Estimated by a model fitted to DFT

When P4/mmm MnPt(110) on P63/mmc K3Sb(10-10) is calculated with surrogate r2SCAN+rVV10 (remark: this method failed a lab check: work of separation), the ideal work of separation is 1.06 J/m².

When a film of Ru₅Si₃(110) (Pbam) on ScF₃(110) (Pm3̄m) is calculated with surrogate r2SCAN+rVV10 (remark: this method failed a lab check: work of separation), the ideal work of separation is 0.74 J/m².

We ran surrogate r2SCAN+rVV10 on a film of ZnSe(110) (F4̄3m) on Se(101̄0) (P3₁21) and found that its ideal work of separation is 0.21 J/m².

We ran surrogate r2SCAN+rVV10 on a film of SrGd₂O₄(001) (Pnma) on AgCd₂GaS₄(100) (Pmn2₁) and found that its ideal work of separation is 0.68 J/m².

We ran surrogate r2SCAN+rVV10 on R-3c LaAlO3(10-14) on Fm-3m Cs2TeCl6(110) and found that its ideal work of separation is 0.32 J/m².

We ran surrogate r2SCAN+rVV10 on a film of NbIr₃(111) (Pm3̄m) on Na₂O(110) (Fm3̄m) (remark: this method failed a lab check: work of separation) and found that its ideal work of separation is 1.56 J/m².

We ran surrogate r2SCAN+rVV10 on Fm-3m Pt(111) on Fm-3m Rh(100) and found that its ideal work of separation is 4.42 J/m².

When a film of MgWO₄(010) (P2/c) on SrCaGe(100) (Pnma) is calculated with surrogate r2SCAN+rVV10, the ideal work of separation is 0.89 J/m².

When a film of ErMg(111) (Pm3̄m) on LaPd₃(111) (Pm3̄m) is calculated with surrogate r2SCAN+rVV10, the ideal work of separation is 2.68 J/m².

We ran surrogate r2SCAN+rVV10 on a film of Y₂BiO₂(001) (I4/mmm) on ScRh₃(100) (Pm3̄m) and found that its ideal work of separation is 3.45 J/m².

We ran surrogate r2SCAN+rVV10 on Ru(0001) on WSi-ended W5Si3(110) (W5Si3 structure) (remark: this method has passed no lab check, and failed one on pairs that react) and found that its ideal work of separation is 5.16 J/m².

When a film of Co(100) (Fm3̄m) on YPt₃(111) (Pm3̄m) is calculated with surrogate r2SCAN+rVV10, the ideal work of separation is 3.38 J/m².

When a film of Rb₂HgO₂(001) (I4/mmm) on PbTiO₃(100) (P4mm) is calculated with surrogate r2SCAN+rVV10, the ideal work of separation is 1.61 J/m².

We ran surrogate r2SCAN+rVV10 on a film of AcH₂(110) (Fm3̄m) on Sr₂GeSe₄(010) (Ama2) (remark: this method failed a lab check: work of separation) and found that its ideal work of separation is 1.7 J/m².

We ran surrogate r2SCAN+rVV10 on a film of Sn(101) (I4₁/amd) on Ti₃Al(101̄0) (P6₃/mmc) and found that its ideal work of separation is 2.92 J/m².

We ran surrogate r2SCAN+rVV10 on a film of BeS(110) (F4̄3m) on Sr₃SiO(100) (Pnma) and found that its ideal work of separation is 0.68 J/m².